Within ML-r²SCAN, NaCeAgSe3 (P21/m) (remark: without LO-TO splitting) is found to have a top zone-centre optical mode of 214 cm⁻¹. Within ML-r2SCANh, RaLaTlTiO6 (R3, #146) (remark: without LO-TO splitting) is found to have a top zone-centre optical mode of 701 cm⁻¹. KNiAsO4 (R-3) was studied in ML-r2SCAN+U (remark: without LO-TO splitting), where its top zone-centre optical mode equals 882 cm⁻¹. MgCu5 (F-43m) was studied in ML-r²SCAN (remark: without LO-TO splitting), where its top zone-centre optical mode equals 322 cm⁻¹. Within ML-r²SCAN, Ga3CoSn6Rh2 (Im-3) (remark: without LO-TO splitting) is found to have a top zone-centre optical mode of 235 cm⁻¹. Within ML-r2SCAN+U, Ti3Sb3C3S10O5 (I-4m2, #119) (remark: without LO-TO splitting) is found to have a top zone-centre optical mode of 1938 cm⁻¹. NbAs3O8 (I-4m2, #119) was studied in ML-r²SCAN (remark: without LO-TO splitting), where its top zone-centre optical mode equals 950 cm⁻¹. Sc2MnGe4As2S8 (Cm) was studied in ML-r²SCAN (remark: without LO-TO splitting), where its top zone-centre optical mode equals 357 cm⁻¹. MgHg2FeSe4 (I-42m, #121) was studied in ML-r2SCAN+rVV10 (remark: without LO-TO splitting), where its top zone-centre optical mode equals 274 cm⁻¹. Na2CaMnBr6 (R3) was studied in ML-r2SCAN+U+rVV10 (remark: without LO-TO splitting), where its top zone-centre optical mode equals 223 cm⁻¹. Within ML-r2SCAN+D4, BiAsO3 (P21/c, #14) (remark: without LO-TO splitting) is found to have a top zone-centre optical mode of 735 cm⁻¹. FrCsKVO4 (P-1) was studied in ML-r²SCAN (remark: without LO-TO splitting), where its top zone-centre optical mode equals 846 cm⁻¹. Within ML-r²SCAN, TmTaO4 (I41/a) (remark: without LO-TO splitting) is found to have a top zone-centre optical mode of 809 cm⁻¹. Within ML-HSEsol, MgHgS4 (P21/c, #14) (remark: without LO-TO splitting) is found to have a top zone-centre optical mode of 519 cm⁻¹. SrSe2O5 (P-1, #2) was studied in ML-r²SCAN (remark: without LO-TO splitting), where its top zone-centre optical mode equals 900 cm⁻¹. Within ML-r2SCAN+rVV10, SiPO3F (P-1, #2) (remark: without LO-TO splitting) is found to have a top zone-centre optical mode of 1218 cm⁻¹. Within ML-r2SCAN+rVV10, C15H14ClCuN3O6 (P-1, #2) (remark: without LO-TO splitting) is found to have a top zone-centre optical mode of 3415 cm⁻¹. Within ML-r2SCAN+rVV10, Ag2SiTe3 (Fmmm, #69) (remark: without LO-TO splitting) is found to have a top zone-centre optical mode of 376 cm⁻¹. Within ML-r2SCAN+rVV10, K6PbSe4 (P63mc) (remark: without LO-TO splitting) is found to have a top zone-centre optical mode of 167 cm⁻¹. Within ML-r2SCAN+U, ZnNi2H9F18 (C2/c) (remark: without LO-TO splitting) is found to have a top zone-centre optical mode of 3254 cm⁻¹. Lu2Sn2Ge5I2Br12 (P-1, #2) was studied in ML-HSE06 (remark: without LO-TO splitting), where its top zone-centre optical mode equals 233 cm⁻¹. Within ML-r²SCAN, Ca5MnO6 (C2/m, #12) (remark: without LO-TO splitting) is found to have a top zone-centre optical mode of 490 cm⁻¹. Within ML-r²SCAN, RbInS2 (Fmm2) (remark: without LO-TO splitting) is found to have a top zone-centre optical mode of 340 cm⁻¹. Within ML-r2SCAN+rVV10, CuMgScS3 (P21/m, #11) (remark: without LO-TO splitting) is found to have a top zone-centre optical mode of 363 cm⁻¹. Within ML-r²SCAN, Li2CuPO4 (Pmn21, #31) (remark: without LO-TO splitting) is found to have a top zone-centre optical mode of 1031 cm⁻¹. Within ML-r²SCAN, Cs6YAlO6 (C2/m) (remark: without LO-TO splitting) is found to have a top zone-centre optical mode of 710 cm⁻¹. Cs2NbBr2Cl4 (P-1, #2) was studied in ML-r2SCAN+rVV10 (remark: without LO-TO splitting), where its top zone-centre optical mode equals 316 cm⁻¹. Ca3Y2Ge10Pd10 (P4mm, #99) was studied in ML-r²SCAN (remark: without LO-TO splitting), where its top zone-centre optical mode equals 263 cm⁻¹. Within ML-r²SCAN, CaY4ReIr2AlH24 (R3m, #160) (remark: without LO-TO splitting) is found to have a top zone-centre optical mode of 2170 cm⁻¹. BiVO4 (I41/a, #88) was studied in ML-r²SCAN (remark: without LO-TO splitting), where its top zone-centre optical mode equals 835 cm⁻¹. Within ML-r²SCAN, K2Li4ZnSn5Se10 (Fdd2, #43) (remark: without LO-TO splitting) is found to have a top zone-centre optical mode of 343 cm⁻¹. Tl4TiO4 (C2/m) was studied in ML-r²SCAN (remark: without LO-TO splitting), where its top zone-centre optical mode equals 719 cm⁻¹.